Calculated results with some random noise added

* baddeleyite-type HfO2, W occupying one Hf site as a nearest neighbour of the V_O defect: approximate HSE06 (remark: some electrons of W_Hf–v_O(-3) may be the host's own) E_C − ε(-2/-3) 0.42 eV
* theta-Al2O3 (C2/m), Mg occupying one Al site paired with N substituting for O at nearest-neighbour distance: approximate HSE06 ε(+1/0) above the valence band maximum 1.73 eV